# Properties predicted by machine learning for possibly hypothetical materials

C10H18O6Zn in P2_1/c; ML-DFT-HSE06; electronic permittivity: 2.4
CsNaReH9 in Cm; ML-DFT-r2SCAN; electronic permittivity: 2.8
BaHg2La6O12 in P-6; ML-DFT-HSE06; electronic permittivity: 4.2
La16Ni7CoO32 in P2/m; ML-DFT-HSE06; electronic permittivity: 4.5